Surrogate-model predictions

Within surrogate DFT-HSE06, Sc on Si's site next to interstitial vanadium (V, which isn't a vacancy) in 4H-SiC (space group P63mc) is found to have a binding energy (p-type limit, EF = Ev, isolated defects minus complex) of 1.59 eV.

Within ML-DFT-HSE06, C on Hf's site next to In on Hf's site in HfO2 (space group Pca21) is found to have a binding energy (C_Hf^{1+} + In_Hf^{1-} → (C_Hf–In_Hf)^{0}, isolated defects minus complex) of 0.55 eV.